Estimated by a model fitted to DFT

According to estimated HSE06, a complex of copper in place of one gallium atom and manganese replacing a gallium atom in wurtzite GaN has a reaction energy gain for Cu_Ga(-1) + Mn_Ga(-1) → Cu_Ga–Mn_Ga(-2) of 0.2 eV.
At the ML-predicted HSE06 level, the As_In-H_i complex in bixbyite In2O3 shows a binding energy (positive if they attract) (As_In(0) + H_i(+1) → As_In–H_i(+1)) of 0.76 eV.
At the ML-HSE06 level, a complex of an oxygen atom occupying an arsenic site and substitutional yttrium on the boron sublattice in cubic BAs [F-43m] shows a E_B (neutral) of 1.89 eV.
According to ML-predicted hybrid DFT (HSE06), a pair made of an interstitial vanadium atom and a Mg substitutional in diamond cubic Si has a binding energy (positive if they attract) (Mg_Si(-1) + vanadium_i(+2) → Mg_Si–vanadium_i(+1)) of 2.05 eV.
At the ML-HSE06 level, Be on C's site next to Se on C's site in C [Fd-3m] shows a binding energy with pair and constituents neutral of 8.11 eV.
At the ML-HSE06 level, a complex of Se on the O sublattice and the Mn_i defect at nearest-neighbour separation in InGaZnO4 [P2/m] (an ordered alloy) shows a binding energy of the pair in charge state +4 of -0.27 eV.
According to ML-estimated HSE06, the N_O-Na_i pair in β-Ga2O3 has a binding energy with pair and constituents neutral of 2.24 eV.
At the estimated HSE06 level, a Ti dopant on a Zr site next to a vanadium interstitial in monoclinic ZrO2 shows a binding energy Eb (energy cost of separating the pair) for neutral defects of 1.17 eV.
According to ML-predicted HSE06, Ti at a site normally held by Sn and the Li interstitial side by side in α-SnO [P4/nmm] has a binding energy for E_F pinned at the valence band's top of 0.04 eV.
At the estimated HSE06 level, interstitial H beside a Ge atom occupying a Si site in 3C-SiC shows a binding energy of the complex formed via Ge_Si(0) + H_i(+1) → Ge_Si–H_i(+1) of 0.13 eV.
At the ML-HSE06 level, the 1NN complex of Sn occupying one W site with interstitial F in bulk 2H-WS2 shows an energy lowering upon pairing, Sn_W(-1) + F_i(-1) → Sn_W–F_i(-2) of -0.37 eV.
At the ML-predicted HSE06 level, an extra, interstitial Mn atom beside a H atom at an interstitial site in wurtzite AlN shows a fixed-charge binding energy (q = +4) of -1.23 eV.